Machine-learning estimates, not calculations

crystal  theory  remark  result
fcc Pt (110)/hexagonal NbSi2 (0001) junction  ML-estimated r²SCAN+rVV10  -  work per unit area to separate the interface into two free surfaces 4.8 J/m²
orthorhombic In4Te3 (010)/chalcopyrite CuInTe2 (110) junction  ML-estimated r²SCAN+rVV10  -  work per unit area to separate the interface into two free surfaces 0.4 J/m²
P4/nmm ZrSiSe(001) on Fm-3m Th(111)  ML-estimated r²SCAN+rVV10  -  work per unit area to separate the interface into two free surfaces 1.7 J/m²
La (001)/FeB-structured ZrSi (111) interface  ML-estimated r²SCAN+rVV10  this method has passed no lab check, and failed one on pairs that react  reversible work per unit area to separate the interface into two free surfaces 2.3 J/m²